Estimates, from a fitted model

Table. ML-estimated lattice thermal conductivity [W m⁻¹ K⁻¹].
SnSbTe3 (R-3) is 0.59
Eu0.846Ca0.094Fe4Sb12.08 is 1.56
Cu2BSbTe4 is 2.48
Se0.6S0.4 is 1.83
YbNi2O2 (P-3m1) is 7.4
Sr0.96Eu0.04AgSb is 1.22
GeCr3SbTe7 is 1.15
Sr0.89Sn0.11O is 2.85